Machine-learning estimates, not calculations

Formula  Symmetry  Case  Method  Result
SiC  P63mc  C-site O with an adjacent C vacancy carrying total charge +1, 4H  ML-r2SCAN  migration barrier 3.69 eV
ZrO2  -  interstitial W in charge state +2, tetragonal  estimated HSE06  rate-limiting migration barrier 2.31 eV
GeO2  P42/mnm  N migration by the vacancy mechanism, rutile, on O's site, paired with a vacancy of O, charge +3  estimated r2SCAN  migration enthalpy 2.22 eV